Estimates from a network trained on simulations for real and hypothetical materials (not first-principles results)

When RbDyO2(10-14) (R-3m) covered by AlP(110) (F-43m) is calculated with ML-r2SCAN+rVV10 with HSE06 band edges (remark: 4f levels left out), the valence band lineup (film measured from the substrate) is 1.63 eV.

We ran ML-RPBE on the Mn8Cr3Ru4(10-10) surface in P6_3, No. 173 and found that its E_ads(Cl) from RPBE is -1.63 eV.

When Mn3CuPo4 in Pccm is calculated with ML-r²SCAN, the shear modulus G is 9.4 GPa.

When monolayer SnS2 on Cr(110) is calculated with ML-r2SCAN+rVV10, the unrelaxed work of separation W_sep is 7.60 J/m².

When amorphous Hf–B–W–O (17.5 at.% Hf, 13 at.% B, 3.8 at.% W and 65.8 at.% O) is calculated with ML-r2SCAN+rVV10 (remark: a learned potential made the glass), the formation energy per atom (E_form) is -3.08 eV/atom.

We ran ML-HSE06 + spin-orbit coupling on Si0.34375Ge0.65625/Si0.1875Ge0.8125 on Si0.75Ge0.25(001) (remark: this method failed a lab check) and found that its conduction band lineup (second layer measured from the first layer) is 0.06 eV.

We ran ML-r2SCAN with HSE06 band edges on Au3Cu on Si(001) (remark: this method failed a lab check) and found that its n-type Schottky barrier height is 0.64 eV.

When Sc2Rh in P4/mmm, No. 123 is calculated with ML-r²SCAN, the electron-phonon resistivity at 300 K is 25.5 μΩ-cm.

When Cd0.1875Mg0.8125Te/GaSb on CdTe(001) is calculated with ML-HSE06 + spin-orbit coupling (remark: this method failed a lab check), the conduction band lineup (second layer measured from the first layer) is -1.04 eV.

When the NbIr3(100) (Pm-3m)/TiAl(001) (P4/mmm) interface is calculated with ML-r2SCAN+rVV10 (remark: this method failed a lab check), the separation work is 6.78 J/m².

When Fm-3m GeTe(111) on I-42d AgAlTe2(101) is calculated with ML-r2SCAN+rVV10 (remark: this method failed a lab check), the separation work is 0.48 J/m².

When Cd and Fe on each other's sites in Cd3Fe2O7 in Cmc21 (charge: 0) is calculated with ML-r2SCAN+U, the swap energy ΔE_swap for two nearby atoms is 1.21 eV.

We ran ML-r²SCAN on the (31-1) surface of KMg2PTe in C2/m and found that its adsorption energy of OOH calculated with the r²SCAN functional is 2.98 eV.

We ran ML-r2SCAN+rVV10 with HSE06 band edges on V_Al in ordered AlP0.5As0.5 in P-4m2, No. 115 (remark: further charges may be stable) and found that its (0/+1) donor level above the valence band is 0.72 eV.

We ran ML-r²SCAN on a neutral In vacancy in Zr4In3 in P6/mmm (In-rich) and found that its defect formation enthalpy ΔHf is 2.55 eV.

We ran ML-r2SCAN+rVV10 with HSE06 band edges on the 1L SnS2/Zn(0001) interface (remark: this method failed a lab check) and found that its n-type Schottky barrier height is 0.16 eV.

When Ca(111) on a K-terminated KMgF3(001) (cubic perovskite type) substrate is calculated with ML-r2SCAN+rVV10 (remark: this method failed a lab check), the ideal work of separation (W_sep) is 0.31 J/m².

When paired Ge-on-Cr and Cr-on-Ge antisites in Cr3GeC in I4/mcm, No. 140 (charge: 0) is calculated with ML-r²SCAN, the swap energy ΔE_swap for two nearby atoms is 3.16 eV.

We ran ML-r2SCAN+rVV10 on Y4Si4I3 in C2/m, No. 12 and found that its shear modulus G is 27.0 GPa.

When the Li2Sr3Sn5(100) surface in P4/mbm, No. 127 is calculated with ML-r²SCAN, the ΔE_H* (r2SCAN) is -0.26 eV.

When As_i in InAs in P6_3mc, No. 186 is calculated with ML-r2SCAN with HSE06 band edges (remark: further charges may be stable), the (0/+1) donor level above the valence band is 0.42 eV.

We ran ML-r²SCAN on Er2Pd3In in P-3m1, No. 164 and found that its orientation-averaged linear expansion coefficient α(300 K) is 14.7 ppm/K.

When the 1L MoTe2/Ta2Se interface is calculated with ML-r2SCAN+rVV10 with HSE06 band edges (remark: this method failed a lab check), the n-type Schottky barrier height is 0.30 eV.

When CdSnAs2(100) (I-42d) covered by CdSe(10-10) (P6_3mc), lattice match 3 is calculated with ML-r2SCAN+rVV10 with HSE06 band edges, the valence band lineup (film measured from the substrate) is -0.89 eV.